Learned estimates of DFT results (not first-principles results).

| formula | space group | case | theory | remark | (0/1+) defect level above the top of the valence band [eV] |
|---|---|---|---|---|---|
| CdZn7Se8 | F-43m | In on Cd's site | ML-r2SCAN with HSE06 band edges | further charges may be stable | 2.18 |
| ZnWNF5 | P1 | interstitial N | ML-r2SCAN with HSE06 band edges | further charges may be stable | 2.11 |
| ZnBeSi2P4 | No. 82 | Al at the Be position (Al(Be)) | ML-DD-RSH-CAM | further charges may be stable | 1.97 |
| C8H4F3N | P21/c | O on F's site | ML-HSE | further charges may be stable | 0.21 |
| BaBe2HgTe4 | R3m | Li on Be's site | ML-HSE | further charges may be stable | 0.02 |
| ScDy6H3O9 | No. 148 | Cr at the Dy position (Cr(Dy)) | ML-DD-RSH-CAM | further charges may be stable; 4f levels left out | 1.62 |
| SrB2S4 | No. 14 | F at the S position (F(S)) | ML-HSE | further charges may be stable | 2.52 |
| LuCaAs2P8 | No. 11 | O at the P position (O(P)) | ML-DD-RSH-CAM | further charges may be stable | 0.49 |
| GaNaS2 | No. 122 | Au at the S position (Au(S)) | ML-HSE | further charges may be stable | 1.58 |
| LiTaO3 | R3c | O vacancy | ML-HSE | further charges may be stable | 4.66 |
| GaSr2BaO4F | No. 140 | Au at the O position (Au(O)) | ML-r2SCAN with HSE06 band edges | further charges may be stable | 2.59 |
| AlInAg2Te4 | No. 82 | Sn at the In position (Sn(In)) | ML-DD-RSH-CAM | further charges may be stable | 1.15 |
| Zn2GeSiP4 | No. 82 | O at the P position (O(P)) | ML-r2SCAN with HSE06 band edges | further charges may be stable | 0.85 |
| Pb2BO3Br | No. 150 | F at the O position (F(O)) | ML-HSE | further charges may be stable | 3.58 |
| HgLa2SrO5 | No. 140 | La monovacancy (V(La)) | ML-r2SCAN with HSE06 band edges | further charges may be stable | 0.72 |
| Y3CuSiS7 | P63 | P on S's site | ML-HSE | further charges may be stable | 0.53 |
| MgCd3Te4 | No. 215 | Te on the Cd site (Te(Cd)) | ML-r2SCAN+rVV10 with HSE06 band edges | further charges may be stable | 0.58 |
| CdZnS2 | No. 160 | Gd at the Cd position (Gd(Cd)) | ML-HSE | further charges may be stable; 4f levels left out | 2.45 |
| AlInS2 | No. 122 | S monovacancy (V(S)) | ML-HSE | further charges may be stable | 0.98 |
| CeTlS2 | No. 166 | S monovacancy (V(S)) | ML-HSE | further charges may be stable | 1.46 |
| SiC (silicon carbide) | No. 216 | Pd at the C position (Pd(C)) | ML-HSE | further charges may be stable | 1.46 |
| LaLuO3 | Pnma | Zr on Lu's site | ML-HSE | further charges may be stable | 5.26 |
| zinc silicate phase II | - | Mn at the Zn position (Mn(Zn)) | ML-r2SCAN with HSE06 band edges | further charges may be stable | 1.76 |
| Ga2CuAsS2 | No. 119 | Mg at the Cu position (Mg(Cu)) | ML-HSE | further charges may be stable | 1.13 |
| Ta2LiO4N | No. 63 | H interstitial defect (H(i)) | ML-r2SCAN with HSE06 band edges | further charges may be stable | 3.66 |
| HfAg4O4 | No. 86 | Nb at the Hf position (Nb(Hf)) | ML-HSE | further charges may be stable | 1.86 |
| Al2CdTe4 | No. 82 | Si at the Al position (Si(Al)) | ML-HSE | further charges may be stable | 1.85 |
| GaB3O6 | R-3 | O vacancy | ML-DD-RSH-CAM | further charges may be stable | 5.23 |
| Ag2Ga2TeSe3 | C2 | Sn on Ga's site | ML-DD-RSH-CAM | further charges may be stable | 1.55 |
| AlGaF6 | No. 148 | O at the F position (O(F)) | ML-HSE | further charges may be stable | 1.92 |
| Zn2BeO3 | Imm2 | interstitial H | ML-HSE | further charges may be stable | 3.48 |
| Mo8YGd3O30 | No. 14 | Nb at the Mo position (Nb(Mo)) | ML-DD-RSH-CAM | further charges may be stable | 2.58 |